# ML estimates (not simulated directly)

compound; symmetry; functional; ideal solar cell efficiency for a 0.5 μm thick absorber with direct absorption only [%]
Mg5Si2As6; Pbam; ML-r2SCAN shifted to the HSE06 gap; 17.1